compound & space group & functional & F$_{vib}$ including zero-point energy at 50 K [meV atom⁻¹] \\
\hline
CdNiSi$_2$O$_6$ & P$\bar{1}$ & ML-r2SCAN+U & 86 \\
Gd$_2$V$_2$C$_7$ & P1 & ML-r2SCAN+U & 92 \\
Nb$_2$PSe$_2$ & P2$_1$/m & ML-r2SCAN & 38 \\
Ba$_3$Zn$_2$Mg$_3$ & P6$_3$/mmc & ML-r2SCAN & 18 \\
SrFe$_2$Ge$_2$ & Fmmm & ML-r2SCAN & 29 \\
Ac2Al6TeO15 & Cmcm & ML-r2SCAN & 80 \\
ZnGaAlTeS$_3$ & Fdd2 & ML-r2SCAN+rVV10 & 40 \\
Ag2CoAlSe4 & I-4 & ML-r2SCAN+rVV10 & 27 \\
Sr9Y2In6W3O31 & P-1 & ML-r2SCAN & 56 \\
Ba2ThS6 & P42/nmc & ML-r2SCAN+rVV10 & 31 \\
ZnIn(AsO4)2 & Fmm2 & ML-r2SCAN+U & 70 \\
BeNaO$_4$P & Cmcm & ML-r2SCAN & 97 \\
Mg$_3$Zn$_7$FePd$_7$ & P2/m & ML-r2SCAN & 28 \\
InAl$_4$Sb$_5$ & Imm2 & ML-r2SCAN+rVV10 & 33 \\
AcFeN2 & P3121 & ML-r2SCAN & 56 \\
HoLi$_3$Cl$_6$ & #14 & ML-r2SCAN+rVV10 & 32 \\
Ba6Ra4H2I15Cl3 & C2/m & ML-r2SCAN+rVV10 & 19 \\
NaCaPO4 & Cmcm & ML-r2SCAN & 80 \\
Al2TeSe4 & I4/m & ML-r2SCAN & 33 \\
BaNiSi$_2$O$_6$ & I4$_1$/acd & ML-r2SCAN & 83 \\
ZnInGaTeS$_3$ & C2/c & ML-r2SCAN+rVV10 & 34 \\
Mg$_2$BiGaS$_5$ & Cmc2$_1$ & ML-r2SCAN+rVV10 & 38 \\
RbSrAsO$_4$ & Cmcm & ML-r2SCAN & 58 \\
EuZrS$_3$ & Pnma & ML-r2SCAN & 33 \\
BaFe2Ga9 & P6/mmm & ML-r2SCAN & 28 \\
Mn$_3$Pt$_{20}$P$_6$ & Fm$\bar{3}$m & ML-r2SCAN & 27 \\
AcHI2 & P63/mmc & ML-r2SCAN+rVV10 & 48 \\
LiAs$_4$O$_6$Br & P6/mmm & ML-r2SCAN+rVV10 & 61 \\
TlTaWO$_6$ & Ima2 & ML-r2SCAN & 63 \\
AgRh$_4$(PO$_4$)$_6$ & P$\bar{1}$ & ML-r2SCAN & 89 \\
Zn3Sm2N4 & C2/c & ML-r2SCAN & 53 \\
manganese(II) metaphosphate (MnP$_2$O$_6$) & P6$_3$/mcm & ML-r2SCAN+rVV10 & 97 \\